P6_3mc aluminum nitride (11-20) contacted by Fd-3m ZrMo2(110) | ML-r2SCAN+rVV10 with HSE06 band edges (remark: this method failed a lab check) | n-SBH: 2.5 eV
I4/mcm Hf2Si(101) on Pm-3m LaAlO3(110) | ML-r2SCAN+rVV10 with HSE06 band edges (remark: this method failed a lab check) | n-SBH: 0.7 eV
P6_3/mmc SrCuAs(11-20) contacted by Pmmn copper germanide (001) | ML-r2SCAN+rVV10 with HSE06 band edges (remark: this method failed a lab check) | n-SBH: 0.5 eV
Cmcm Y3Ge4(001) on Fm-3m Na2S(111) | ML-r2SCAN+rVV10 with HSE06 band edges (remark: this method failed a lab check) | n-SBH: 0.4 eV